monoclinic AcMoO4 (C2/c, no. 15)
functional: ML-DFT-HSE06
predicted least direct gap: 1.66 eV

K4Nd2NpTl2HgBr16 (P-1)
functional: ML-r2SCAN+rVV10
remark: 4f levels left out
predicted least direct gap: 1.37 eV

monoclinic C14H14BrNO5 (P21, no. 4)
functional: ML-r2SCAN+rVV10
predicted least direct gap: 3.24 eV

tetragonal NaBiTeS (P4/nmm, no. 129)
functional: ML-r2SCAN+rVV10
predicted least direct gap: 1.17 eV

BeIrSbS2 (Pca21)
functional: ML-DFT-HSE06
predicted least direct gap: 2.17 eV

monoclinic PrBiAl2Mo2O12 (P21, no. 4)
functional: ML-r2SCAN+U
remark: 4f levels left out
predicted least direct gap: 2.71 eV

CuNb2O6 (C2/m)
functional: ML-DFT-r2SCAN
predicted least direct gap: 1.36 eV

LiCa3As2Br (Pnma)
functional: ML-DFT-r2SCAN
predicted least direct gap: 1.81 eV

orthorhombic (OF2)(PF5) (Amm2, no. 38)
functional: ML-r2SCAN+rVV10
predicted least direct gap: 4.18 eV

Ge4Bi2Se9 (P1)
functional: ML-DFT-r2SCAN
predicted least direct gap: 1.29 eV

Cs10Ga3PbI6Br8 (Cc)
functional: ML-DFT-HSE06
predicted least direct gap: 2.46 eV

Cu3Au2AlO6 (P63/mcm)
functional: ML-r2SCAN+U
predicted least direct gap: 1.08 eV